Machine-learning estimates, not calculations

At the surrogate HSE06 level, a nearest-neighbor pair of a Fe_Ge substitution and As replacing a Ge atom in germanium shows a complex binding energy, As_Ge(+1) + Fe_Ge(0) → As_Ge–Fe_Ge(+1) of 0.23 eV.